Ir(100) contact to CaB$_2$O$_4$(001) | ML-r2SCAN+rVV10 with HSE06 band edges (remark: this method failed a lab check) | Φ$_{Bn}$: 3.81 eV
ThTe(111) contact to BaS(100), fit 2 | ML-r2SCAN+rVV10 with HSE06 band edges (remark: this method failed a lab check) | Φ$_{Bn}$: 0.04 eV
Yb$_3$Si$_5$(10$\bar{1}$0) contact to KTaO$_3$(110) | ML-r2SCAN+rVV10 with HSE06 band edges (remark: this method failed a lab check) | Φ$_{Bn}$: -0.20 eV
HfN(100) contact to BAs(100) | ML-r2SCAN+rVV10 with HSE06 band edges (remark: this method failed a lab check) | Φ$_{Bn}$: 1.65 eV
TaAs$_2$(20$\bar{1}$) contact to HoNiSb(110) | ML-r2SCAN+rVV10 with HSE06 band edges (remark: this method failed a lab check; 4f levels left out) | Φ$_{Bn}$: 0.12 eV
MnAl(001) contact to Ba$_2$ZnO$_3$(001), fit 2 | ML-r2SCAN+rVV10 with HSE06 band edges (remark: this method failed a lab check) | Φ$_{Bn}$: 0.90 eV
ZrS(001) contact to NaBr(110) | ML-r2SCAN+rVV10 with HSE06 band edges (remark: this method failed a lab check) | Φ$_{Bn}$: 1.37 eV
Ta$_2$B(001) contact to CaAl$_4$O$_7$(100) | ML-r2SCAN+rVV10 with HSE06 band edges (remark: this method failed a lab check) | Φ$_{Bn}$: 1.24 eV
PtIn$_2$(110) contact to Ga$_7$Te$_{10}$(01$\bar{1}$2) | ML-r2SCAN+rVV10 with HSE06 band edges (remark: this method failed a lab check) | Φ$_{Bn}$: 0.88 eV
Pd$_2$B(101) contact to RuSb$_2$(010) | ML-r2SCAN+rVV10 with HSE06 band edges (remark: this method failed a lab check) | Φ$_{Bn}$: -0.09 eV
Pt$_2$Te$_3$(0001) contact to Sc$_2$Te$_3$(001) | ML-r2SCAN+rVV10 with HSE06 band edges (remark: this method failed a lab check) | Φ$_{Bn}$: 0.36 eV
P213 CoSi(110) on R-3m CuInO2(01-12) | ML-r2SCAN+rVV10 with HSE06 band edges (remark: this method failed a lab check) | Φ$_{Bn}$: 0.34 eV
PdTe(10$\bar{1}$0) contact to BaTe$_2$(101) | ML-r2SCAN+rVV10 with HSE06 band edges (remark: this method failed a lab check) | Φ$_{Bn}$: 1.03 eV
I41md NbAs(001) on Fm-3m Cs2PbCl6(100) | ML-r2SCAN+rVV10 with HSE06 band edges (remark: this method failed a lab check) | Φ$_{Bn}$: 0.45 eV
SiTe$_2$(0001) contact to Cu$_2$ZnGeSe$_4$(001) | ML-r2SCAN+rVV10 with HSE06 band edges (remark: this method failed a lab check) | Φ$_{Bn}$: 0.40 eV
Pnma Ni3B(001) on I4/mmm XeF2(101), fit 2 | ML-r2SCAN+rVV10 with HSE06 band edges (remark: this method failed a lab check) | Φ$_{Bn}$: 1.34 eV